Predictions of a model fitted to DFT for possibly hypothetical materials:

Zr2TiO6 [Pc, monoclinic] was studied in ML-r2SCAN+rVV10, where its hole effective mass equals 3.23 mₑ.

Within ML-HSE06 with spin-orbit coupling where it matters, averaged at 300 K, over all directions, Cd3CuPo2IrS3 [P-1, triclinic] is found to have an average hole effective mass (HSE06) of 0.43 mₑ.